Values estimated by a neural network for known or invented materials (not calculations):

Formula & Symmetry & System & Method & Remark & Result \\
\hline
V$_6$MnSi(211) & Pm$\bar{3}$ & - & ML-DFT (r2SCAN) & - & surface energy 2.7 J/m² \\
TaOsSb & F$\bar{4}$3m & - & ML-DFT (r2SCAN) & without LO-TO splitting & highest zone-center phonon frequency 197 cm⁻¹ \\
Zr$_6$MnGa$_2$ & P$\bar{6}$2m & - & ML-DFT (r2SCAN) & - & plasma frequency 2.6 eV \\
Sc$_3$ONS$_2$(010) & C2/m & from the bulk band edges & ML-DFT (r2SCAN) & - & ionization potential 5.0 eV \\
LiSrYO3 & Cm & - & ML-DFT (r2SCAN) & - & predicted band gap 4.3 eV \\
GeSb$_4$S$_7$ & P2$_1$/m & germanium-site nickel & ML-r2SCAN+rVV10 with HSE06 band edges & further charges may be stable & transition level above valence band (+1/0) 0.1 eV \\
V12IrSn3 & Pmmm & - & ML-DFT (r2SCAN) & - & shear modulus 79 GPa \\
crystalline AgHf gate electrode on a-Al$_2$O$_3$, with 4.5 interfacial O atoms per nm² & - & - & ML-DFT (r2SCAN) & a learned potential made the glass & unrelaxed work of separation 3.1 J/m² \\
Al$_{0.625}$In$_{0.375}$P–Ga$_{0.5}$In$_{0.5}$P heterointerface, strained to GaSb (001) & - & - & ML-HSE06 + SOC & this method failed a lab check & electron barrier from the first layer into the second -0.2 eV \\
NaAlS2 & I-42d & Al and Na on each other's sites, charge: 0 & ML-DFT (r2SCAN) & - & energy to exchange two nearby atoms 2.8 eV \\
cubic YNi$_2$(111)/hexagonal CdS(10$\bar{1}$0) & - & - & ML-r2SCAN+rVV10 & this method failed a lab check & work of separation 2.2 J/m² \\
Mg2YInS5 & Cmc21 & (010) surface, from the bulk band edges & ML-r2SCAN+rVV10 & - & ionization potential 6.9 eV \\
CSiO$_3$ & P$\bar{3}$1c & - & ML-DFT (r2SCAN) & - & shear modulus 20 GPa \\
Ba$_2$CaS$_3$ & P$\bar{3}$m1 & - & ML-r2SCAN+rVV10 & - & mean electron effective mass 0.5 electron masses \\
TbInZrS$_5$ & P4/nmm & - & ML-r2SCAN+rVV10 & - & formation energy -1.6 eV per atom \\
rhombohedral KLaO$_2$(10$\bar{1}$1)/orthorhombic BaCO$_3$(100) & - & - & ML-r2SCAN+rVV10 & this method failed a lab check & work of separation 0.7 J/m² \\